Machine-learning estimates, not calculations

GaAs(110) [F4̄3m]/C(110) [Fd3̄m] by ML-predicted r2SCAN+rVV10 -> work of separation W_sep 2.4 J/m²
YGe(010) [Cmcm]/CoAl(100) [Pm3̄m] by ML-predicted r2SCAN+rVV10 -> work of separation W_sep 4 J/m²
NbRh₃(111) [Pm3̄m]/ScB₁₂(111) [Fm3̄m] by ML-predicted r2SCAN+rVV10 -> work of separation W_sep 5.7 J/m²
Ti₂AlC(0001) [P6₃/mmc]/V₂MoO₈(010) [Cmm2] by ML-predicted r2SCAN+rVV10 (remark: this method failed a lab check: work of separation) -> work of separation W_sep 5.1 J/m²
Ca₂Al₂O₅(010) [Ima2]/HfO₂(110) [Fm3̄m] by ML-predicted r2SCAN+rVV10 -> work of separation W_sep 2.2 J/m²
GaN(0001)A [P6₃mc]/V₂O₅(001) [P2₁/m] by ML-predicted r2SCAN+rVV10 -> work of separation W_sep 0.7 J/m²
P63/mmc Ti2AlC(0001) on Pnma CaTiO3(001) by ML-predicted r2SCAN+rVV10 (remark: this method failed a lab check: work of separation) -> work of separation W_sep 2.7 J/m²
HfSi₂(010) [Cmcm]/PtGe₂(010) [Pnnm] by ML-predicted r2SCAN+rVV10 -> work of separation W_sep 2.7 J/m²
Nb(110) [Im3̄m]/CdS(0001)B [P6₃mc] by ML-predicted r2SCAN+rVV10 (remark: this method failed a lab check: work of separation) -> work of separation W_sep 3 J/m²
Ta₂Si(101) [I4/mcm]/Ag(110) [Fm3̄m] by ML-predicted r2SCAN+rVV10 -> work of separation W_sep 2.6 J/m²
Fm-3m Rh(100) on P-43m Cu3TaS4(110) by ML-predicted r2SCAN+rVV10 (remark: this method failed a lab check: work of separation) -> work of separation W_sep 2 J/m²
HfH₂(112) [I4/mmm]/RuB₂(001) [Pmmn] by ML-predicted r2SCAN+rVV10 -> work of separation W_sep 3.3 J/m²
HfC(100) [Fm3̄m]/Sc₅Si₃(0001) [P6₃/mcm] by ML-predicted r2SCAN+rVV10 -> work of separation W_sep 1.9 J/m²
ZrIr₃(100) [Pm3̄m]/Ir(110) [Fm3̄m] by ML-predicted r2SCAN+rVV10 -> work of separation W_sep 5.7 J/m²
MgPd(100) [Pm3̄m]/BaSnF₆(101̄0) [R3̄] by ML-predicted r2SCAN+rVV10 (remark: this method failed a lab check: work of separation) -> work of separation W_sep 1.6 J/m²
Pt₃Si(111̄) [C2/m]/SmRh(110) [Pm3̄m] by ML-predicted r2SCAN+rVV10 -> work of separation W_sep 3.3 J/m²